Machine-learning estimates, not calculations

| Crystal | Symmetry | System | Theory | Remark | Result |
|---|---|---|---|---|---|
| Si-I | - | Ag on Si's site next to Ga on Si's site | surrogate HSE06 | - | binding energy (positive if they attract) (Fermi level at the valence band's top) 1.28 eV |
| alpha-Al2O3 | R-3c | Mg-on-Al substitution next to Sr at a site normally held by Al | estimated HSE06 | shallow levels aren't counted | transition level below conduction band (+1/0) 7.32 eV |
| 4H-SiC | P63mc | As on Si's site next to vanadium (V, which isn't a vacancy) on C's site | ML-estimated hybrid DFT (HSE06) | shallow levels aren't counted | (2+/+) level relative to the valence band maximum 1.25 eV |
| monoclinic HfO2 | - | Ba_Hf-Fe_Hf pair | ML-HSE06 | - | fixed-charge binding energy for Ba_Hf(-2) + Fe_Hf(-1) → Ba_Hf–Fe_Hf(-3) 0.07 eV |
| α-quartz SiO2 | - | nearest-neighbor pair of Cd substituting for Si and B replacing a Si atom | ML-predicted HSE06 | - | binding energy with pair and constituents neutral 1.72 eV |
| ZrO2 | P42/nmc | Mn interstitial [0], tetragonal | estimated r2SCAN | - | energy barrier for diffusion (excluding formation) 1.21 eV |